Machine-learning estimates (not calculations):

[ML-r²SCAN] Ni₂UYCa₂Se₆ (P4/mmm, No. 123): room-temperature resistivity = 70 μΩ·cm
[an ML model of a dielectric-dependent hybrid + spin-orbit coupling] barium stannate/LaLu₀.₇₅Y₀.₂₅O₃ heterojunction, strained to KTa₀.₅Sb₀.₅O₃ (001) (remark: this method failed a lab check): CBM of the second layer relative to the first layer = 3.90 eV
[ML-r²SCAN with HSE06 band edges] FeAsS (iron arsenic sulfide) (P2₁/c, No. 14), As vacancy (remark: further charges may be stable): (+/0) defect level above the top of the valence band = 0.51 eV
[ML-r²SCAN+rVV10] AgCaTeBr (R-3m, No. 166): ΔHf = -1.35 eV/atom
[ML-r²SCAN] VTiCu₆Se₈ (F-43m, No. 216): plasma frequency = 1.46 eV
[ML-r²SCAN] In₄NiYb (Cmcm, No. 63): G = 33.5 GPa
[ML-r²SCAN+U, with HSE06's ε∞] Ti₂CrMn₂O₈ (P1, No. 1): ε(0) = 19.8
[ML-r²SCAN+rVV10] cubic palladium(110)/cubic VFeSb(110) interface (remark: this method failed a lab check): separation work = 3.98 J/m2
[ML-r²SCAN+rVV10] lithium(110) on a lithium oxide (110) substrate (remark: this method failed a lab check): ideal work of separation (W_sep) = 0.96 J/m2
[ML-r²SCAN] NbS on Si(001): interface energy = 0.69 J/m2
[ML-r²SCAN+rVV10 with HSE06 band edges] tetragonal hafnium oxide (001)/cubic calcium selenide (100) interface: VBM of the film relative to the substrate = -3.49 eV
[ML-r²SCAN with HSE06 band edges] Ti2PtRuSn2 (I-42d), interstitial H (remark: further charges may be stable): (+/0) defect level above the top of the valence band = 1.14 eV
[ML-r²SCAN] crystalline Cu₃Ni/a-HfSiO₄ gate stack, interfacial oxygen 2 nm⁻² (remark: a learned potential made the glass): W_sep (unrelaxed) = 1.13 J/m2
[ML-RPBE] Nd₃TiS₆(0001) surface (P6₃22, No. 182): RPBE ΔE_ads(*O) = -1.16 eV
[ML-r²SCAN+rVV10] Fm-3m ZrN(100) on P63/mmc Zr(10-11), fit 3 (remark: this method failed a lab check): separation work = 3.02 J/m2
[ML-r²SCAN+rVV10] alpha-thorium tetrachloride: average electron effective mass = 19.6 m_0
[ML-r²SCAN+rVV10] Bi₁₂LaSr₁₅Br₄ (C222₁, No. 20): incompressibility = 30.7 GPa
[ML-r²SCAN+rVV10] H5PaS5 (C2/m): average electron effective mass = 16.3 m_0
[ML-r²SCAN+rVV10] cubic lithium chloride (100)/cubic cesium hydride (100) interface (remark: this method failed a lab check): separation work = 0.26 J/m2
[an ML model of the study of a defect (r²SCAN, against HSE06's band edges)] CuLiI₂ (I-42d, No. 122), Te substituting for I (remark: further charges may be stable): energy of formation of the defect with the Fermi energy at the gap centre, in the growth limit that favours it = 0.56 eV
[ML-r²SCAN+rVV10] 1L-WSi₂N₄ contacted by silver(110): Wad (unrelaxed) = 0.43 J/m2
[ML-GGA-PBEsol] CuFeGe (P-6m2, No. 187): room-temperature resistivity = 47 μΩ·cm
[ML-r²SCAN] TiSi₇As₈S₈ (P1, No. 1): average electron effective mass = 1.58 m_0
[ML-r²SCAN] Mg₂V₂O₇ (magnesium pyrovanadate) (P2₁, No. 4), (100) face, from the bulk band edges: valence band maximum below the vacuum level = 8.58 eV